The Au_In–In_Au double antisite in Au2In2Pd17SiSr in No. 35 (charge: 0) was studied in ML-r2SCAN meta-GGA, where its energy to exchange two nearby atoms equals 0.0 eV.
Within ML-r2SCAN meta-GGA, Pt and Li on each other's sites in Li3PtO4 in P2/c (charge: 0) is found to have an energy to exchange two nearby atoms of 1.9 eV.
Within ML-r²SCAN+rVV10, the Li_In–In_Li double antisite in lithium indium telluride (LiInTe2) in No. 122 (charge: 0) is found to have an energy to exchange two nearby atoms of 1.0 eV.
Within ML-r2SCAN meta-GGA, W and Mg on each other's sites in MgWN2 in P63mc (charge: 0) is found to have an energy to exchange two nearby atoms of 6.1 eV.